{"compound": "non-crystalline (SiO2)0.56(In2O3)0.19(SnO2)0.25", "method": "ML-r2SCAN", "remark": "a learned potential made the glass", "ε(0)": 9.2}
{"compound": "non-crystalline Si0.53Sr0.33Ti0.14O1.32N0.233", "method": "ML-r2SCAN", "remark": "a learned potential made the glass", "ε(0)": 10.0}
{"compound": "amorphous Sn89Na11 oxide", "method": "ML-r2SCAN", "remark": "a learned potential made the glass", "ε(0)": 14.0}
{"compound": "amorphous Pd44Si36B20 oxynitride with 10% N", "method": "ML-r2SCAN", "remark": "a learned potential made the glass", "ε(0)": 8.3}
{"compound": "non-crystalline Si0.47Y0.28Ba0.25O0.839N0.514", "method": "ML-r2SCAN", "remark": "a learned potential made the glass", "ε(0)": 13.4}
{"compound": "non-crystalline (ZrO2)0.844(La2O3)0.11(Y2O3)0.046", "method": "ML-r2SCAN", "remark": "a learned potential made the glass", "ε(0)": 23.8}
{"compound": "non-crystalline Al0.56Hf0.44O1.251N0.313", "method": "ML-r2SCAN", "remark": "a learned potential made the glass", "ε(0)": 14.4}
{"compound": "amorphous Al57Hf34Ta9 oxide", "method": "ML-r2SCAN", "remark": "a learned potential made the glass", "ε(0)": 13.2}